Surrogate-model predictions

Task: estimate the ML-HSE06 result for the 1NN complex of a single As atom replacing O with Mg at a site normally held by Hf in monoclinic HfO2.
Answer: fixed-charge binding energy (q = -3) -0.19 eV